Ti(0001) [P63/mmc]/Ba2ZnO3(001) [C2/c] Schottky contact by ML-r²SCAN+rVV10 with HSE06 band edges (remark: this method failed a lab check) -> n-type barrier height 0.65 eV
PtIn2(111) [Fm-3m]/AlGaN2(010) [Pmc21] [wurtzite (10-10)] Schottky contact by ML-r²SCAN+rVV10 with HSE06 band edges (remark: this method failed a lab check) -> n-type barrier height 2.27 eV
Fe3Si(111) [Fm-3m]/CuSi2(201) [Cmce] Schottky contact by ML-r²SCAN+rVV10 with HSE06 band edges (remark: this method failed a lab check) -> n-type barrier height 0.69 eV
Au(111) [Fm-3m]/MgSc2S4(100) [Fd-3m] Schottky contact by ML-r²SCAN+rVV10 with HSE06 band edges (remark: this method failed a lab check) -> n-type barrier height 0.53 eV
Fe(110) [Im-3m]/AlAsO4(10-12) [P3121] Schottky contact, lattice match 2 by ML-r²SCAN+rVV10 with HSE06 band edges (remark: this method failed a lab check) -> n-type barrier height 1.45 eV
Fm-3m Pt(111) on C2/c GdNbO4(010) by ML-r²SCAN+rVV10 with HSE06 band edges (remark: this method failed a lab check; 4f levels left out) -> n-type barrier height 1.57 eV
RuAl(100) [Pm-3m]/ZnGa2O4(100) [Fd-3m] Schottky contact by ML-r²SCAN+rVV10 with HSE06 band edges (remark: this method failed a lab check) -> n-type barrier height 0.86 eV
PtCoO2(0001) [R-3m]/As2O5(101) [P212121] Schottky contact by ML-r²SCAN+rVV10 with HSE06 band edges (remark: this method failed a lab check) -> n-type barrier height 0.62 eV
MgAg(100) [Pm-3m]/NdOBr(001) [P4/nmm] Schottky contact by ML-r²SCAN+rVV10 with HSE06 band edges (remark: this method failed a lab check; 4f levels left out) -> n-type barrier height 1.15 eV
NbPd3(001) [I4/mmm]/P(010) [Cmce] Schottky contact by ML-r²SCAN+rVV10 with HSE06 band edges (remark: this method failed a lab check) -> n-type barrier height 0.23 eV
Sn(100) [I41/amd]/Cu2GeS3(010) [Cc] Schottky contact by ML-r²SCAN+rVV10 with HSE06 band edges (remark: this method failed a lab check) -> n-type barrier height 0.57 eV
TiN(100) [Fm-3m]/SiC(100) [F-43m] Schottky contact by ML-r²SCAN+rVV10 with HSE06 band edges (remark: this method failed a lab check) -> n-type barrier height 0.80 eV